Estimated by a model fitted to DFT

{"formula": "wurtzite AlN", "sg": "P63mc", "case": "I_N substitutional defect directly beside Zn occupying one Al site", "xc": "ML-HSE06", "remark": "shallow levels aren't counted", "+2/+1 ionization level above the VBM [eV]": 0.08}
{"formula": "bixbyite In2O3", "case": "complex of La substituting for In and Zn on the In site", "xc": "estimated HSE06", "remark": "shallow levels aren't counted", "ε(+1/0) referenced to the valence band edge [eV]": 0.69}